Calculated results with some random noise added

Compound, Symmetry, Case, Theory, Remark, (8+/6+) transition level above the valence band [eV]
monoclinic HfO2, P21/c, S on O's site next to S on O's site, approximate HSE06, the host may rearrange around S_O–S_O(+8); S_O–S_O(+8) may not be converged; S_O–S_O(+6) may not be converged; the host may rearrange around S_O–S_O(+6); a level of S_O–S_O may be missing, 0.59